{"formula": "interface of AgNbO₃ with YSc₀.₇₅In₀.₂₅O₃, (001) orientation, at the in-plane lattice constant of SrTiO₃", "xc": "an ML model of a dielectric-dependent hybrid + spin-orbit coupling", "remark": "this method failed a lab check", "valence band offset (first layer relative to the second layer) [eV]": 1.02}
{"formula": "interface of BaZr₀.₇₅Ti₀.₂₅O₃ with Sr₀.₅Pb₀.₅SnO₃, (001) orientation, at the in-plane lattice constant of SrTiO₃", "xc": "an ML model of a dielectric-dependent hybrid + spin-orbit coupling", "remark": "this method failed a lab check", "valence band offset (first layer relative to the second layer) [eV]": -0.75}
{"formula": "interface of K₀.₅Ag₀.₅TaO₃ with SrHfO₃, (001) orientation, at the in-plane lattice constant of NdScO₃", "xc": "an ML model of a dielectric-dependent hybrid + spin-orbit coupling", "remark": "this method failed a lab check", "valence band offset (first layer relative to the second layer) [eV]": 0.62}
{"formula": "interface of LaAl₀.₇₅Lu₀.₂₅O₃ with K₀.₅Ag₀.₅TaO₃, (001) orientation, at the in-plane lattice constant of SrTiO₃", "xc": "an ML model of a dielectric-dependent hybrid + spin-orbit coupling", "remark": "this method failed a lab check", "valence band offset (first layer relative to the second layer) [eV]": -0.05}